Compound	Space group	Case	Theory	Result
Gd$_{2}$O$_{4}$Sr	Cmcm	-	ML-DFT-r2SCAN	mean κ$_{lat}$ at 300 K with no phonon–isotope scattering (r2SCAN phonon BTE) 5.8 W/m-K
CdGeMg$_{6}$S$_{6}$Se$_{4}$Zn	C222	-	ML-r2SCAN+rVV10	mean κ$_{lat}$ at 300 K with no phonon–isotope scattering (r2SCAN phonon BTE) 6.5 W/m-K
Cu$_{2}$S$_{2}$SeTe	Cmc2$_{1}$	temperature: 300	ML-r2SCAN+rVV10	mean κ$_{lat}$ at 300 K with no phonon–isotope scattering (r2SCAN phonon BTE) 1.75 W/m-K
AlFe$_{4}$Ge$_{3}$O$_{12}$	Imma	T = 300 K	ML-r2SCAN+U	lattice contribution to thermal conductivity in the isotopically pure limit 12.0 W/m-K
MgGeSbP	I212121	-	ML-DFT-r2SCAN	mean κ$_{lat}$ at 300 K with no phonon–isotope scattering (r2SCAN phonon BTE) 8.7 W/m-K
MoO$_{5}$Ta	Cmm2	T = 300 K	ML-r2SCAN+U	lattice contribution to thermal conductivity in the isotopically pure limit 8.9 W/m-K
SrAlZnBO5	Ccc2	at 300 K	ML-DFT-r2SCAN	lattice contribution to thermal conductivity in the isotopically pure limit 3.7 W/m-K
C$_{5}$H$_{6}$O$_{4}$	P-1	-	ML-DFT-r2SCAN	mean κ$_{lat}$ at 300 K with no phonon–isotope scattering (r2SCAN phonon BTE) 1.75 W/m-K
AcLaS$_{4}$	Cm	T = 300 K	ML-r2SCAN+rVV10	lattice contribution to thermal conductivity in the isotopically pure limit 4.1 W/m-K
Cl$_{6}$MgPd	I222	T = 300 K	ML-DFT-r2SCAN	lattice contribution to thermal conductivity in the isotopically pure limit 2.40 W/m-K
Rb3LiPu2S6	C2/m	temperature: 300	ML-DFT-r2SCAN	mean κ$_{lat}$ at 300 K with no phonon–isotope scattering (r2SCAN phonon BTE) 1.35 W/m-K
HgMgSeTe	P-1	-	ML-r2SCAN+rVV10	mean κ$_{lat}$ at 300 K with no phonon–isotope scattering (r2SCAN phonon BTE) 0.69 W/m-K
CdO$_{4}$Se	Pmn2$_{1}$	T = 300 K	ML-r2SCAN+U	lattice contribution to thermal conductivity in the isotopically pure limit 1.43 W/m-K
Ti15SiO32	P1	at 300 K	ML-r2SCAN+U	lattice contribution to thermal conductivity in the isotopically pure limit 3.3 W/m-K
B$_{2}$MnO$_{6}$Tl	P-1	T = 300 K	ML-r2SCAN+U	lattice contribution to thermal conductivity in the isotopically pure limit 5.9 W/m-K
Ag3PTe2S2	Pmn21	-	ML-r2SCAN+rVV10	mean κ$_{lat}$ at 300 K with no phonon–isotope scattering (r2SCAN phonon BTE) 0.33 W/m-K
GeSi3Te4	Pn-3	-	ML-r2SCAN+rVV10	mean κ$_{lat}$ at 300 K with no phonon–isotope scattering (r2SCAN phonon BTE) 2.06 W/m-K
GaKSb$_{4}$	Pnma	temperature: 300	ML-DFT-r2SCAN	mean κ$_{lat}$ at 300 K with no phonon–isotope scattering (r2SCAN phonon BTE) 1.54 W/m-K
Ba2CuO3	C2/c	at 300 K	ML-DFT-r2SCAN	lattice contribution to thermal conductivity in the isotopically pure limit 3.6 W/m-K
Ga$_{6}$Te$_{8}$Th	P6$_{3}$/mmc	T = 300 K	ML-r2SCAN+rVV10	lattice contribution to thermal conductivity in the isotopically pure limit 2.43 W/m-K
FeMgNO	Pca2$_{1}$	T = 300 K	ML-DFT-r2SCAN	lattice contribution to thermal conductivity in the isotopically pure limit 35 W/m-K
BeO$_{4}$W	C2/c	T = 300 K	ML-r2SCAN+rVV10	lattice contribution to thermal conductivity in the isotopically pure limit 11.1 W/m-K
BaP$_{2}$Si	P6$_{3}$/mcm	-	ML-DFT-r2SCAN	mean κ$_{lat}$ at 300 K with no phonon–isotope scattering (r2SCAN phonon BTE) 2.38 W/m-K
AsHg$_{8}$I$_{4}$N$_{2}$Sb	P1	temperature: 300	ML-r2SCAN+rVV10	mean κ$_{lat}$ at 300 K with no phonon–isotope scattering (r2SCAN phonon BTE) 0.33 W/m-K